Approximate values from a learned model for real and hypothetical materials (not calculations).

- (10-10) YNi₂Sn surface in P6₃/mmc: ML-r2SCAN meta-GGA work function φ 4.02 eV
- PdBi4 in P4/mmm, neutral Pd vacancy, Pd-rich: ML-r2SCAN meta-GGA ΔE_f 0.87 eV
- Cd₄TeS₃ in P-4m2: ML-r2SCAN and r2SCAN+rVV10 total (electronic + ionic) dielectric constant 9.6
- a-ErO₁.₈₂Zr₀.₄₅ deposited on single-layer WS₂: ML-r2SCAN with hybrid band edges (remark: a learned potential made the glass; this method failed a lab check; 4f levels left out) conduction-band edge of the insulator above that of the semiconductor 2.85 eV
- HfSc₄C in C2/c: ML-HSE06 hybrid DFT estimated bandgap energy 0.00 eV
- (0001) Tl₂S surface in P-3m1: ML-r2SCAN meta-GGA ionization potential (IP) 3.89 eV
- Pt(111)/rhombohedral InSe(0001) interface: ML-r2SCAN+rVV10 with HSE06 band edges (remark: this method failed a lab check) Schottky barrier height for electrons 0.18 eV
- TiGe2Rh in P4/mmm: ML-r2SCAN meta-GGA B_0 157 GPa